Surrogate-model predictions

With estimated r2SCAN+rVV10, we obtain for SnO2(110) [P42/mnm] grown on Ga2Te5(100) [I4/m] an interface separation energy of 0.52 J m⁻².
Calculations on Y5Ge3(0001) [P63/mcm] grown on Ta2Ni(110) [I4/mcm] with estimated r2SCAN+rVV10 yield an interface separation energy of 3.64 J m⁻².
With estimated r2SCAN+rVV10, we obtain for the La(111)/AlPO4(10−12) (berlinite structure) interface (remark: this method failed a lab check: a work of adhesion's change between two substrates) a work of interfacial separation per unit area of 1.73 J m⁻².
With estimated r2SCAN+rVV10, we obtain for MoSi2(101) [I4/mmm] grown on MgCN2(11-20) [R-3m] (remark: this method failed a lab check: work of separation) an interface separation energy of 0.72 J m⁻².
Calculations on the Cd(0001)/Ti-terminated Ti5Si3(10−11) (Mn5Si3 structure) interface with estimated r2SCAN+rVV10 (remark: this method has passed no lab check, and failed one on pairs that react) yield a work of interfacial separation per unit area of 2.12 J m⁻².
Calculations on P63/mmc NiAs(10-11) on R-3m AgScO2(11-20) with estimated r2SCAN+rVV10 (remark: this method failed a lab check: work of separation) yield an interface separation energy of 0.94 J m⁻².
With estimated r2SCAN+rVV10, we obtain for Pnma Co2Si(001) on Pm-3m YbHg(100) an interface separation energy of 3.19 J m⁻².
With estimated r2SCAN+rVV10, we obtain for ZrIr3(100) [Pm-3m] grown on Cs(100) [Im-3m] an interface separation energy of 1.61 J m⁻².
Calculations on FePt(101) [P4/mmm] grown on LaGa2(0001) [P6/mmm] with estimated r2SCAN+rVV10 yield an interface separation energy of 2.99 J m⁻².
Calculations on Ti5Si4(100) [P41212] grown on BaZnOS(110) [Cmcm] with estimated r2SCAN+rVV10 (remark: this method failed a lab check: work of separation) yield an interface separation energy of 2.71 J m⁻².
With estimated r2SCAN+rVV10, we obtain for Pm-3m YZn(100) on I-43d Cu15Si4(100) an interface separation energy of 3.22 J m⁻².
With estimated r2SCAN+rVV10, we obtain for Cu(111) [Fm-3m] grown on HfTe2(0001) [P-3m1] an interface separation energy of 1.05 J m⁻².